Machine-learning estimates, not calculations

## 3C-SiC (F-43m), boron atom occupying a carbon site paired with a Ni_i interstitial
estimated HSE06 results
binding energy (positive if they attract) (Fermi level at the valence band's top): 1.2 eV

## α-Al2O3, interstitial Nb atom with charge 0
ML-predicted r2SCAN results
hopping barrier for long-range diffusion: 2.27 eV

## wurtzite GaN (P63mc), Li substituting for Ga paired with a Sn_Ga substitution
ML-HSE06 results
remark: shallow levels aren't counted
charge transition level (+1/0) below the conduction band minimum: 2.98 eV